Surrogate-model predictions for known or invented materials (not simulated directly).

* CsAu2OsBr8 (P-1): ML-r2SCAN+rVV10 shifted to the HSE06 gap direct absorption edge (α = 10 μm⁻¹) 1.05 eV
* Cs2BaZn2O4 (C2/m): ML-r2SCAN shifted to the HSE06 gap long-wavelength refractive index 1.85
* SrCuZn (Pnma): ML-r2SCAN C13 31 GPa
* Ag2SiTe2Se (Cmc21): ML-r2SCAN+rVV10 predicted band gap volume deformation potential -2.42 eV
* Ti3SnS8 (P-1): ML-r2SCAN electron Fröhlich parameter α_e 1.15
* MnMoIn (I4mm): ML-r2SCAN imaginary part of the dielectric constant due to interband transitions at 0.5 eV 28.9
* YP(100) (Fm-3m)/BaS(100) (Fm-3m) Schottky contact: ML-r2SCAN+rVV10 with HSE06 band edges (remark: this method failed a lab check) p-type Schottky barrier 1.90 eV
* Ni3Cr4O9 (C2/c): ML-r2SCAN predicted band gap volume deformation potential 0.10 eV
* ErTmCu3Pd9 (I-4m2): ML-r2SCAN square root of the mean-square Fermi velocity 4.77 ×10⁵ m/s
* Y3ScNi4Te8 (P2/m): ML-r2SCAN+rVV10 K/μ 2.01
* CaAcAuO3 (Cmcm): ML-r2SCAN predicted smallest same-k valence-to-conduction gap with SOC 2.62 eV
* Sc12Zn9SbPd7Ru3 (P2/m): ML-r2SCAN width of the energy range where the principal components of Re ε differ in sign 0.000 eV